Properties predicted by machine learning for materials that may not exist

* Al(111) on Al-ended V2AlC(0001) (211 MAX structure): ML-r2SCAN+rVV10 (remark: this method failed a lab check) work of separation (WoS) 2.2 J/m2
* Os(0001) on Bi2O3(−101) (bismite structure): ML-r2SCAN+rVV10 (remark: this method failed a lab check) work of separation (WoS) 1.3 J/m2
* Ru(0001) on VSi-ended V3Si(001) (A15 structure): ML-r2SCAN+rVV10 (remark: this method failed a lab check) work of separation (WoS) 5.2 J/m2
* Co(0001)/wurtzite-type ZnO(11−20): ML-r2SCAN+rVV10 (remark: this method failed a lab check) work of separation (WoS) 1.7 J/m2